Learned estimates of DFT results.

Q: What does an ML model of the study of a defect (r2SCAN+rVV10, against HSE06's band edges) give for the point defect H_i in MgHg2Cd2Se5 in No. 119 (remark: further charges may be stable)?
A: The energy of formation of the defect with the Fermi energy at the gap centre, in the growth limit that favours it is 1.0 eV.

Q: What does an ML model of the study of a defect (r2SCAN+rVV10, against HSE06's band edges) give for the point defect Cd_In in InSe (indium monoselenide) in No. 194 (remark: further charges may be stable)?
A: The energy of formation of the defect with the Fermi energy at the gap centre, in the growth limit that favours it is 0.7 eV.